Learned estimates of DFT results for materials that may not exist (not first-principles results).

[ML-r²SCAN+U] Cr2 O5 Se1 (space group P21/c), neutral chromium vacancy (VCr), Cr-rich: formation energy = 7.12 eV
[ML-r2SCAN] Cs1 Ir1 S3 U1 (space group Cmcm): plasma frequency = 1.50 eV
[ML-r²SCAN+U] Al2VZn2FeO9 (space group R-3m): mean electron effective mass = 4.8 electron masses
[ML-r²SCAN with HSE06 band edges] Ag1 Bi2 Na1 S4 (space group Cmc21), sodium-on-bismuth antisite (NaBi), in the growth that favours it most (remark: further charges may be stable): formation energy with Fermi level in mid gap = 0.13 eV
[ML-HSE06+SOC] interface of AlAs1−xPx (x = 0.0625) with Al0.75Ga0.25As0.875P0.125 grown on GaAs(001) (remark: this method failed a lab check): electron barrier from the first layer into the second = 0.10 eV
[ML-r2SCAN] Hf2MnRu (space group P4/mmm), (103) surface: work function = 3.92 eV
[ML-r²SCAN+rVV10] AlSbSeS2 (space group R3m): formation energy = -0.69 eV per atom
[ML-r²SCAN on a learned potential's paths] Sr2HfO4 (space group Cmce), Sr migration by the vacancy mechanism, charge: 2, path: the easiest: migration barrier = 1.33 eV
[an ML model of a dielectric-dependent hybrid+SOC] Sr0.5Ca0.5Zr0.75Sn0.25O3/Ba0.5Sr0.5ZrO3 on SrZrO3(001) (remark: this method failed a lab check): hole barrier from the first layer into the second = -0.10 eV
[ML-r²SCAN+rVV10 with HSE06 band edges] In(101)–monolayer PtTe2 interface (remark: this method failed a lab check): electron barrier = 0.60 eV
[ML-r²SCAN with HSE06 band edges] Ba1 O6 Se1 W1 (space group P21/c), oxygen self-interstitial (O_i) (remark: further charges may be stable): transition level above valence band (+1/0) = 1.24 eV
[ML-r2SCAN] Ba2 O4 W1 (space group I41/a): formation energy = -2.63 eV per atom